compound, space group, functional, difference between the lowest direct and fundamental band gaps (E_dir − E_g) in DD-r2SCANH [eV]
Ag3S4V, Pmn21, ML-DD-r²SCANH with spin-orbit coupling, 0.14
AgCd2InS4, Cm, ML-DD-r²SCANH with spin-orbit coupling, 0.00